{"compound": "C10H7N3O", "space_group": "P-1", "system": "at 300 K", "method": "ML-r2SCAN", "lattice component of thermal diffusivity [mm²/s]": 1.6}
{"compound": "LaAl4Mo2Pd12", "space_group": "#25", "method": "ML-r2SCAN", "degree of transport spin polarisation [%]": 1}
{"compound": "YPtIn4", "space_group": "#63", "method": "ML-r2SCAN", "σ_abs/V for a small spherical nanoparticle in water at λ = 400–700 nm [μm²/μm³]": 12}
{"compound": "Ba3CuRuIrO9", "space_group": "#2", "method": "ML-r2SCAN", "estimated smallest valence-to-conduction band separation at the same k-point [eV]": 0.3}